Estimated by a model fitted to DFT

When Na2S(111) [Fm-3m]/LiF(100) [Fm-3m] is calculated with ML-predicted r2SCAN+rVV10, the work of separation per unit area is 0.3 J/m².
We ran ML-predicted r2SCAN+rVV10 on Nb3Sn(110) [Pm-3n]/ScGe(001) [Cmcm] and found that its work of separation per unit area is 3.4 J/m².
We ran ML-predicted r2SCAN+rVV10 on SrMg(110) [Pm-3m]/Ti2Se(100) [Pnnm] and found that its work of separation per unit area is 1.7 J/m².
We ran ML-predicted r2SCAN+rVV10 on ZrRu(100) [Pm-3m]/Cr(110) [Im-3m] and found that its work of separation per unit area is 4.8 J/m².
When Al(110) [Fm-3m]/Sr(0001) [P63/mmc] is calculated with ML-predicted r2SCAN+rVV10, the work of separation per unit area is 1.6 J/m².
We ran ML-predicted r2SCAN+rVV10 on MgAg(110) [Pm-3m]/Rh(111) [Fm-3m] and found that its work of separation per unit area is 3.5 J/m².
When Fm-3m CdF2(111) on C2/c LaNbO4(110) is calculated with ML-predicted r2SCAN+rVV10, the work of separation per unit area is 1 J/m².
We ran ML-predicted r2SCAN+rVV10 on Im-3m Ta(100) on P-4m2 AlInP2(100) [zincblende (110)] (remark: this method failed a lab check: work of separation) and found that its work of separation per unit area is 3.5 J/m².
We ran ML-predicted r2SCAN+rVV10 on ErMg(100) [Pm-3m]/Sr2ZnN2(001) [I4/mmm] (remark: this method failed a lab check: work of separation) and found that its work of separation per unit area is 2.3 J/m².
We ran ML-predicted r2SCAN+rVV10 on ZrGe(010) [Pnma]/Cu3Ge(001) [Pmmn] and found that its work of separation per unit area is 2.4 J/m².
When BN(111)B [F-43m]/ZnTe(111)A [F-43m] is calculated with ML-predicted r2SCAN+rVV10, the work of separation per unit area is 1.5 J/m².
We ran ML-predicted r2SCAN+rVV10 on BaO2H2(001) [P21/c]/La2SiO5(100) [P21/c] and found that its work of separation per unit area is 1.5 J/m².
We ran ML-predicted r2SCAN+rVV10 on ZrGe(001) [Pnma]/WC(10-11) [P-6m2] and found that its work of separation per unit area is 3.5 J/m².
When PtSn(10-10) [P63/mmc]/Co2Si(101) [Pnma] is calculated with ML-predicted r2SCAN+rVV10, the work of separation per unit area is 2.7 J/m².
We ran ML-predicted r2SCAN+rVV10 on PrH2(110) [Fm-3m]/TaAs2(10-1) [C2/m] and found that its work of separation per unit area is 1.5 J/m².
When R-3c Ti2O3(11-20) on R3m NiS(11-20) is calculated with ML-predicted r2SCAN+rVV10, the work of separation per unit area is 1.4 J/m².